Sr$_{6}$PdNi$_{2}$ (space group P-62m) was studied in ML-r²SCAN, where its B/G ratio equals 2.06.
NiW$_{2}$O$_{6}$ (space group C2/m) was studied in ML-r2SCAN+U, where its B/G ratio equals 2.22.
Within ML-r²SCAN, Cu2CdSiS4 (space group Pmn21) is found to have a B/G ratio of 2.59.
ZrOSe (space group P2$_{1}$/c) was studied in ML-r2SCAN+rVV10, where its B/G ratio equals 2.23.
Y$_{36}$VW$_{5}$O$_{72}$ (space group P-1) was studied in ML-r²SCAN, where its B/G ratio equals 2.13.
Within ML-r²SCAN, YbCuSi (space group P6$_{3}$/mmc) is found to have a B/G ratio of 1.76.
Sc$_{5}$F$_{4}$Ga (space group P4/mmm) was studied in ML-r²SCAN, where its B/G ratio equals 1.84.
SrMgInSn$_{2}$ (space group I-4m2) was studied in ML-r²SCAN, where its B/G ratio equals 4.57.
Ba$_{4}$Y$_{3}$Cu (space group I4/mmm) was studied in ML-r²SCAN, where its B/G ratio equals 1.63.
Within ML-r²SCAN, Ti$_{2}$RhBi (space group P4/mmm) is found to have a B/G ratio of 2.62.
Within ML-r²SCAN, AuMnFeAl (space group F-43m) is found to have a B/G ratio of 2.85.
Y$_{2}$ZnScS$_{6}$ (space group P2$_{1}$/c) was studied in ML-r²SCAN, where its B/G ratio equals 2.68.